Estimated by a model fitted to DFT

At the ML-predicted DFT-HSE06 level, Li_i–Te_Ge in Ge shows a binding energy of the complex (positive means attraction) for neutral defects of 0.06 eV.
At the surrogate DFT-HSE06 level, Li on Hf's site next to interstitial Cr in monoclinic HfO2 (P21/c) shows a binding energy of the complex (positive means attraction) for Fermi level at the conduction band minimum of -0.08 eV.
At the estimated DFT-HSE06 level, Be on Si's site next to Ge on Si's site in alpha-quartz SiO2 (P3221) shows a binding energy of the complex (positive means attraction) for Be_Si^0 + Ge_Si^0 → (Be_Si–Ge_Si)^0 of 0.27 eV.
At the ML-predicted DFT-HSE06 level, Hf_Ga–B_Ga in GaP shows a binding energy of the complex (positive means attraction) for neutral defects of 0.06 eV.
According to estimated DFT-HSE06, Nb_Ge–K_Ge in alpha-quartz GeO2 (P3_121) has a binding energy of the complex (positive means attraction) for K_Ge^0 + Nb_Ge^+1 → (K_Ge–Nb_Ge)^+1 of 1.06 eV.
According to ML-DFT-HSE06, In on Ga's site next to interstitial N in beta-Ga2O3 (C2/m) has a binding energy of the complex (positive means attraction) for In_Ga^0 + N_i^+1 → (In_Ga–N_i)^+1 of -0.11 eV.
At the ML-estimated DFT-HSE06 level, Zn_C–As_Si in 4H-SiC shows a binding energy of the complex (positive means attraction) for As_Si^+1 + Zn_C^-2 → (As_Si–Zn_C)^-1 of 1.64 eV.
At the ML-DFT-HSE06 level, Ta on In's site next to Zr on In's site in bixbyite In2O3 (Ia-3) shows a binding energy of the complex (positive means attraction) for Ta_In^+2 + Zr_In^+1 → (Ta_In–Zr_In)^+3 of -0.57 eV.